compound, theory, remark, electron barrier height [eV]
orthorhombic TiSi(001)/rock-salt MgO(100) stack, ML-r²SCAN+rVV10 with HSE06 band edges, this method failed a lab check, 2.8
orthorhombic PtSi(100)/trigonal La2O2S(0001) stack, ML-r²SCAN+rVV10 with HSE06 band edges, this method failed a lab check, 1.4
hexagonal TaSi2(0001)/rhombohedral RbSmO2(10-14) stack, ML-r²SCAN+rVV10 with HSE06 band edges, this method failed a lab check; 4f levels left out, 1.0
B2 YAg(110)/orthorhombic Ca2SnO4(101) stack, ML-r²SCAN+rVV10 with HSE06 band edges, this method failed a lab check, 0.4
P6222 NbGe2(0001) on C2/c Ta2O5(100), ML-r²SCAN+rVV10 with HSE06 band edges, this method failed a lab check, 0.7
orthorhombic NiGe(101)/rhombohedral NiCl2(0001) stack, ML-r²SCAN+rVV10 with HSE06 band edges, this method failed a lab check, 1.2
δ-NbN(100)/trigonal Se(10-10) stack, ML-r²SCAN+rVV10 with HSE06 band edges, this method failed a lab check, 1.1
cubic YPt3(100)/chalcopyrite CuBS2(103) stack, ML-r²SCAN+rVV10 with HSE06 band edges, this method failed a lab check, 1.5
C15 MgCu2(110)/cubic Mg3NF3(100) stack, ML-r²SCAN+rVV10 with HSE06 band edges, this method failed a lab check, 2.1
orthorhombic PdSi(011)/rhombohedral Al2O3(01-12) stack, ML-r²SCAN+rVV10 with HSE06 band edges, this method failed a lab check, 3.6
"cubic HfN(100)/SiO2(101) (P43212) stack, lattice match 3", ML-r²SCAN+rVV10 with HSE06 band edges, this method failed a lab check, 2.5
rhombohedral Ti2O3(0001)/cubic CsPbCl3(100) stack, ML-r²SCAN+rVV10 with HSE06 band edges, this method failed a lab check, 0.0
fcc Au(110)/orthorhombic YCuS2(001) stack, ML-r²SCAN+rVV10 with HSE06 band edges, this method failed a lab check, 1.1
cubic Ir(110)/cubic In2O3(100) stack, ML-r²SCAN+rVV10 with HSE06 band edges, this method failed a lab check, 0.0
hexagonal MoN(10-10)/c-BN(110) stack, ML-r²SCAN+rVV10 with HSE06 band edges, this method failed a lab check, 3.2
β-Mo2N(001)/rhombohedral RbLaSe2(10-14) stack, ML-r²SCAN+rVV10 with HSE06 band edges, this method failed a lab check, 0.6
cubic RhSi(100)/2H-AgAlO2(10-10) stack, ML-r²SCAN+rVV10 with HSE06 band edges, this method failed a lab check, 0.7
Pa-3 PdSb2(110) on R-3m GeSb2Te4(0001), ML-r²SCAN+rVV10 with HSE06 band edges, this method failed a lab check, 0.1
"cubic MgAg(110)/cubic Li3Sb(110) stack, lattice match 4", ML-r²SCAN+rVV10 with HSE06 band edges, this method failed a lab check, 0.4
"P63/mmc Co(0001) on P42/mnm SnO2(100), fit 2", ML-r²SCAN+rVV10 with HSE06 band edges, this method failed a lab check, -0.2
hexagonal NiSb(0001)/orthorhombic GeAsSe(001) stack, ML-r²SCAN+rVV10 with HSE06 band edges, this method failed a lab check, 1.1
P-3m1 Ti2O(0001) on Pnma NaMgF3(010), ML-r²SCAN+rVV10 with HSE06 band edges, this method failed a lab check, 2.2
orthorhombic LaRh(010)/orthorhombic antiperovskite Ba3GeO(010) stack, ML-r²SCAN+rVV10 with HSE06 band edges, this method failed a lab check, 0.4
WC-type ZrTe(11-20)/hexagonal AlN(11-20) stack, ML-r²SCAN+rVV10 with HSE06 band edges, this method failed a lab check, 2.4
L12 ScRh3(100)/cubic SrF2(111) stack, ML-r²SCAN+rVV10 with HSE06 band edges, this method failed a lab check, 2.7
"hexagonal Hf(0001)/hexagonal CaIn2P2(10-12) stack, lattice match 4", ML-r²SCAN+rVV10 with HSE06 band edges, this method failed a lab check, 0.9
Cmcm TiSi2(010) on R-3c Ga2O3(10-11), ML-r²SCAN+rVV10 with HSE06 band edges, this method failed a lab check, 0.4
cubic ScSb(100)/orthorhombic SrN6(113) stack, ML-r²SCAN+rVV10 with HSE06 band edges, this method failed a lab check, 1.6
"hexagonal WN(10-10)/InSe(0001) (P63/mmc) stack, lattice match 2", ML-r²SCAN+rVV10 with HSE06 band edges, this method failed a lab check, 0.5
anti-ThCr2Si2-type Gd2BiO2(001)/orthorhombic BiVO4(010) stack, ML-r²SCAN+rVV10 with HSE06 band edges, this method failed a lab check; 4f levels left out, 0.3
"Fm-3m Cu(100) on P4/nmm PbBrF(001), fit 2", ML-r²SCAN+rVV10 with HSE06 band edges, this method failed a lab check, 0.2
delafossite PtCoO2(01-12)/trigonal PtS2(0001) stack, ML-r²SCAN+rVV10 with HSE06 band edges, this method failed a lab check, 0.4